1. Y5Sc5Te12 [I4_122]: ML-r2SCAN+rVV10 reflectance dip wavelength 715 nm
2. Sb4AgZn15 [P4/mmm]: ML-DFT (r2SCAN) ε_2 at 3 eV excluding the intraband (Drude) term 15.9
3. Ag(111)/MnP-structured IrSi(010): ML-r2SCAN+rVV10 (remark: this method failed a lab check) Young contact angle θ_Y 13 °
4. interface between Rh2P and Cd2SeTe(001): ML-r2SCAN with HSE06 band edges (remark: this method failed a lab check) p-SBH 0.89 eV